Estimated by a model fitted to DFT

β-Ga2O3, Hf at a site normally held by Ga and Mn occupying one Ga site on neighbouring sites | estimated HSE06 (remark: shallow levels aren't counted) | position of the +1/0 level above the VBM 2.35 eV